amorphous SiO2/HfO2 with an oxide layer of 75% Tl and 25% Sm; ML-r²SCAN (remark: a learned potential made the glass; this method failed a lab check; the HfO2 is largely crystalline); change in threshold voltage -1.018 V
Pt(001) on LaOBr(001) (matlockite structure); ML-r2SCAN+rVV10 with HSE06 band edges; electron Schottky barrier 2.08 eV
tetragonal NaInSe2 [I-42d, #122], substitutional chromium on the indium site; ML-r2SCAN with HSE06 band edges (remark: further charges may be stable); (+/0) defect level above the top of the valence band 0.79 eV
a-Ti48Fe31B21; ML-r²SCAN (remark: a learned potential made the glass); ΔEf -0.16 eV per atom